compound	theory	remark	electron barrier height [eV]
4H-SiC with an a-Lu$_{0.8}$Si$_{0.2}$O$_{1.37}$N$_{0.15}$ overlayer	ML-r2SCAN with hybrid band edges	a learned potential made the glass; this method failed a lab check	0.63